Approximate values: calculated results with some random noise added.

Approximate r2SCAN with HSE06 band edges puts the electron barrier for Bi in contact with InAlAs₂(110) (remark: this method failed a lab check: a barrier's change between two contacts on one III–V crystal; this method failed a lab check: a barrier's change between two nitrides or other such compounds on Si or Ge) at about 0.28 eV.
The approximate HSE06 + spin-orbit coupling functional places the electron barrier from the first layer into the second for the InAs₀.₂₅P₀.₇₅/InAs₀.₁₂₅P₀.₈₇₅ heterojunction grown on InP(001) at about 0.04 eV.
Here the migration barrier (along [0 1 0]) for Vac_Ni-mediated Zr_Ni diffusion in NiSi (Pnma, orthorhombic) is given by approximate r²SCAN as 2.35 eV.
The predicted transition level above valence band (-2/-3) for C on O's site next to La on Hf's site in monoclinic HfO2 (P21/c), using approximate PBE0, is 4.46 eV.
In the approximate HSE description of a tin–vacancy defect pair (Sn_In–Vac_P) in zinc-blende InP, the binding energy (positive if they attract) (Fermi level at the conduction band's bottom) is 0.57 eV.
Approximate r²SCAN predicts the lowest energy found relative to the nearest pair (charge +2, 5.28 Å apart) for a chlorine–rhenium defect pair (Cl_Se–Re_W) in 2H-Se₂W to be -0.21 eV.
The transition level above valence band (+1/0) obtained with approximate HSE for N on Si's site next to a vacancy of Si in diamond cubic Si (Fd-3m) is about 0.19 eV.
According to approximate r²SCAN, the metastable transition level above valence band (-1/-2) for an aluminum–magnesium defect pair (Al_Ti–Mg_Ti) in antiferrodistortive O₃SrTi (remark: sensitive to the host's soft mode; the perfect host can distort, which the reference lacks) equals -0.1 eV.
Approximate r2SCAN+rVV10 predicts the unrelaxed work of separation for the ML MoS₂/NbSe₂ interface to be about 0.83 J/m².
With approximate HSE, the binding energy (positive if they attract) (between neutral defects) for a magnesium–lithium defect pair (Mg_Si–Liᵢ) in α-quartz O₂Si (P3₂21) (remark: the host may rearrange around Mg_Si(0)) is about 7.36 eV.
For reference, the approximate r2SCAN with HSE06 band edges hole barrier for Y₂In in contact with 4H-SiC(0001) (remark: this method failed its lab check) is 2.17 eV.
For a system consisting of Si₀.₅Ge₀.₅ on (110) Si with N substitution for either Ge or Si at the interface (at a coverage of 1.19 × 10¹⁴ atoms cm⁻²) (remark: another sort of site lies lower; the alloy is an ordered stand-in), the approximate HSE segregation energy (from the interior of Si0.5Ge0.5) is about 0.00 eV.
Checked the approximate HSE transition level below conduction band (+1/0) for B on Al's site next to Li on Al's site in wurtzite AlN (P63mc) (remark: the host may rearrange around B_Al–Li_Al(+1)) and got about 5.1 eV.
